formula & space group & system & method & remark & result \\
\hline
bilayer Nb3Cl8 & - & - & ML-r2SCAN+rVV10 & this method failed a lab check & work of separation 0.23 J/m² \\
Sc3CBi & Pm-3m & - & ML-r2SCAN, quasi-harmonic to first order & - & mean linear thermal expansion at 300 K by r2SCAN 10 10⁻⁶/K \\
trigonal HfTe$_{2}$(0001) on an orthorhombic Ta$_{3}$N$_{5}$(001) substrate & - & - & ML-r2SCAN+rVV10 & this method failed a lab check & work of separation 0.5 J/m² \\
BaCu$_{2}$Si$_{2}$ & Cmcm, no. 63 & neutral missing copper atom, under copper-rich conditions & ML-DFT (r2SCAN) & - & defect formation energy 1.0 eV \\
fcc Tb & - & dilute Al impurity & ML-DFT (r2SCAN) & - & heat of solution from its element -0.7 eV \\
Sr3Rh2Sn4 & C2/m & - & ML-DFT-PBEsol & - & bulk modulus 54 GPa \\
CaSb$_{2}$Te$_{4}$ & R$\bar{3}$m, no. 166 & - & ML-r2SCAN+rVV10 & - & mean lattice thermal conductivity with one isotope of each element at 300 K by the Boltzmann equation in r2SCAN 1.9 W/(m K) \\
Cd impurity in Pd at T = 600 K & - & - & ML-DFT (r2SCAN) & - & free energy of segregation to grain boundaries -0.1 eV \\